At the ML-r²SCAN with HSE06 band edges level, a Zn-on-La antisite defect in ZnLa2O4 [Fd-3m] (remark: further charges may be stable) shows a (0/−1) CTL above the VBM of 1.10 eV.

According to ML-DD-RSH-CAM, Ti on Nb's site in NbON [P21/c] (remark: further charges may be stable) has a (0/−1) CTL above the VBM of 0.57 eV.

At the ML-r²SCAN+rVV10 with HSE06 band edges level, Se on S's site in La2TiS5 [Pnma] (remark: further charges may be stable) shows a (0/−1) CTL above the VBM of 1.79 eV.

At the ML-r²SCAN with HSE06 band edges level, Ag replacing Mg in MgCO3 [R-3c] (remark: further charges may be stable) shows a (0/−1) CTL above the VBM of 3.26 eV.

According to ML-DD-RSH-CAM, Al on Si's site in Ge2SiO6 [C2/c] (remark: further charges may be stable) has a (0/−1) CTL above the VBM of 3.72 eV.

According to ML-HSE06 hybrid DFT, Li replacing Cd in Cd2SnSiP4 [I-4] (remark: further charges may be stable) has a (0/−1) CTL above the VBM of 0.03 eV.

At the ML-DD-RSH-CAM level, a Ge-on-S antisite defect in GeS2 [P21/c] (remark: further charges may be stable) shows a (0/−1) CTL above the VBM of 3.01 eV.

According to ML-HSE06 hybrid DFT, a S-on-In antisite defect in TlInS2 [I4/mcm] (remark: further charges may be stable) has a (0/−1) CTL above the VBM of 0.48 eV.

At the ML-HSE06 hybrid DFT level, Zn replacing S in SnS2 [R-3m] (remark: further charges may be stable) shows a (0/−1) CTL above the VBM of 2.15 eV.

At the ML-HSE06 hybrid DFT level, Li replacing Zn in ZnGeP2 [I-42d] (remark: further charges may be stable) shows a (0/−1) CTL above the VBM of 0.03 eV.

According to ML-r²SCAN with HSE06 band edges, K replacing Ra in RaCu2O2 [I41/amd] (remark: further charges may be stable) has a (0/−1) CTL above the VBM of 0.19 eV.

According to ML-HSE06 hybrid DFT, F replacing Se in Nb2Se9 [P-1] (remark: further charges may be stable) has a (0/−1) CTL above the VBM of 0.61 eV.

At the ML-HSE06 hybrid DFT level, N on Se's site in SrLaAgSe2S [Cmcm] (remark: further charges may be stable) shows a (0/−1) CTL above the VBM of 0.53 eV.

At the ML-HSE06 hybrid DFT level, Cr on Sn's site in Ag2SnTeSe2 [Cmc21] (remark: further charges may be stable) shows a (0/−1) CTL above the VBM of 0.37 eV.

At the ML-r²SCAN with HSE06 band edges level, a P vacancy in AgP10 [P-1] (remark: further charges may be stable) shows a (0/−1) CTL above the VBM of 0.65 eV.

According to ML-HSE06 hybrid DFT, vanadium replacing Sc in orthorhombic Sc2W3O12 (remark: further charges may be stable) has a (0/−1) CTL above the VBM of 4.56 eV.

According to ML-HSE06 hybrid DFT, N replacing P in P2S6O21 [P-1] (remark: further charges may be stable) has a (0/−1) CTL above the VBM of 2.91 eV.

At the ML-DD-RSH-CAM level, N on B's site in B3N3H2 [P21/m] (remark: further charges may be stable) shows a (0/−1) CTL above the VBM of 5.17 eV.

According to ML-r²SCAN+rVV10 with HSE06 band edges, Si replacing Sb in Ba3Sr3Sb2N2 [P63/mmc] (remark: further charges may be stable) has a (0/−1) CTL above the VBM of 0.54 eV.

At the ML-HSE06 hybrid DFT level, N on Y's site in Y2In3N5 [R3m] (remark: further charges may be stable) shows a (0/−1) CTL above the VBM of 1.32 eV.

According to ML-HSE06 hybrid DFT, H at an interstitial site in BaSn4O9 [Pmmn] (remark: further charges may be stable) has a (0/−1) CTL above the VBM of 3.74 eV.

At the ML-DD-RSH-CAM level, Li replacing Ca in Ca2ZrO4 [Pbam] (remark: further charges may be stable) shows a (0/−1) CTL above the VBM of 1.86 eV.

At the ML-DD-RSH-CAM level, Li on Zn's site in Mg3ZnTe4 [P-43m] (remark: further charges may be stable) shows a (0/−1) CTL above the VBM of 0.50 eV.

At the ML-r²SCAN+rVV10 with HSE06 band edges level, Mn replacing In in InHfPSe6 [P1] (remark: further charges may be stable) shows a (0/−1) CTL above the VBM of 0.63 eV.

At the ML-DD-RSH-CAM level, Ba on Mg's site in MgZn2S3 [Imm2] (remark: further charges may be stable) shows a (0/−1) CTL above the VBM of 4.43 eV.

According to ML-HSE06 hybrid DFT, As replacing Te in kesterite Ag2ZnSnTe4 (remark: further charges may be stable) has a (0/−1) CTL above the VBM of 0.13 eV.

At the ML-HSE06 hybrid DFT level, Zr replacing Y in Y2(CN2)3 [C2/m] (remark: further charges may be stable) shows a (0/−1) CTL above the VBM of 3.51 eV.

At the ML-r²SCAN with HSE06 band edges level, C replacing N in CdGeN2 [I-42d] (remark: further charges may be stable) shows a (0/−1) CTL above the VBM of 1.46 eV.

At the ML-r²SCAN+rVV10 with HSE06 band edges level, Sc on Ba's site in BaLaAuSeS2 [Cmcm] (remark: further charges may be stable) shows a (0/−1) CTL above the VBM of 1.94 eV.

At the ML-DD-RSH-CAM level, Li replacing Ca in CaPtO3 [P-1] (remark: further charges may be stable) shows a (0/−1) CTL above the VBM of 0.96 eV.

According to ML-DD-RSH-CAM, a S vacancy in AgGaTeS [Cc] (remark: further charges may be stable) has a (0/−1) CTL above the VBM of 1.39 eV.

According to ML-r²SCAN with HSE06 band edges, Si replacing Sn in stannite Cu2MgSnS4 (remark: further charges may be stable) has a (0/−1) CTL above the VBM of 1.62 eV.